La2NiS (R-3m) | ML-r²SCAN+rVV10 | intensity reflection coefficient at 633 nm 39 %
Mg3AgBe8 (P4/mmm) | ML-r²SCAN | intensity reflection coefficient at 633 nm 67 %
hexagonal Y$_{2}$Sc$_{6}$Si$_{3}$ (#189) | ML-r²SCAN | intensity reflection coefficient at 633 nm 48 %
tetragonal BaSc$_{2}$YPd (#123) | ML-r²SCAN | intensity reflection coefficient at 633 nm 53 %
Ca6Nb8AlNi3Ge4 (I4/mcm) | ML-r²SCAN | intensity reflection coefficient at 633 nm 50 %
orthorhombic ZrMg$_{5}$Zn$_{2}$ (#71) | ML-r²SCAN | intensity reflection coefficient at 633 nm 64 %
tetragonal CdCe$_{2}$Sn$_{2}$ (#127) | ML-r²SCAN | intensity reflection coefficient at 633 nm 50 %
tetragonal MnFeNi$_{4}$Rh$_{2}$ (#123) | ML-r²SCAN | intensity reflection coefficient at 633 nm 64 %
Be3Pt (P42/mnm) | ML-r²SCAN | intensity reflection coefficient at 633 nm 57 %
YHF (R-3m) | ML-r²SCAN+rVV10 | intensity reflection coefficient at 633 nm 35 %
Mg5CuAg6 (Immm) | ML-r²SCAN | intensity reflection coefficient at 633 nm 75 %
tetragonal SrIr$_{5}$P (#123) | ML-r²SCAN | intensity reflection coefficient at 633 nm 61 %
Zr2Sc8Ta3W3N16 (P1) | ML-r²SCAN | intensity reflection coefficient at 633 nm 62 %
hexagonal Mg$_{4}$PdIrSi$_{2}$ (#187) | ML-r²SCAN | intensity reflection coefficient at 633 nm 49 %
cubic MoV$_{3}$ (#225) | ML-r²SCAN | intensity reflection coefficient at 633 nm 58 %
monoclinic Sr$_{2}$NiBa$_{2}$ (#12) | ML-r²SCAN | intensity reflection coefficient at 633 nm 54 %
Sn3Pd18RuW2 (Amm2) | ML-r²SCAN | intensity reflection coefficient at 633 nm 64 %
Ta7Si (P4/mbm) | ML-r²SCAN | intensity reflection coefficient at 633 nm 59 %
orthorhombic Li$_{8}$In$_{2}$Ga (#71) | ML-r²SCAN | intensity reflection coefficient at 633 nm 60 %
orthorhombic SrPdAgP (#44) | ML-r²SCAN | intensity reflection coefficient at 633 nm 41 %
tetragonal Tb$_{2}$Pt$_{4}$GaSb$_{3}$ (#115) | ML-r²SCAN | intensity reflection coefficient at 633 nm 47 %
orthorhombic Co$_{2}$GaB (#38) | ML-r²SCAN | intensity reflection coefficient at 633 nm 51 %
orthorhombic Ni$_{2}$Sn (#62) | ML-r²SCAN | intensity reflection coefficient at 633 nm 53 %
orthorhombic Ba$_{2}$MgPtAu (#44) | ML-r²SCAN | intensity reflection coefficient at 633 nm 53 %
tetragonal Sn$_{2}$Sb (#139) | ML-r²SCAN+rVV10 | intensity reflection coefficient at 633 nm 83 %
cubic DyGa$_{3}$ (#221) | ML-r²SCAN | intensity reflection coefficient at 633 nm 70 %
LaScAl2 (P21/m) | ML-r²SCAN | intensity reflection coefficient at 633 nm 55 %
O2Ga3Hf3 (P-4m2) | ML-r²SCAN | intensity reflection coefficient at 633 nm 53 %
rhombohedral Sr$_{3}$Ag$_{2}$Ga$_{7}$ (#166) | ML-r²SCAN | intensity reflection coefficient at 633 nm 67 %
LaRhGe (P63/mmc) | ML-r²SCAN | intensity reflection coefficient at 633 nm 51 %
tetragonal SrAgPdSn$_{2}$ (#119) | ML-r²SCAN | intensity reflection coefficient at 633 nm 47 %
CaPtTe (P63mc) | ML-r²SCAN | intensity reflection coefficient at 633 nm 41 %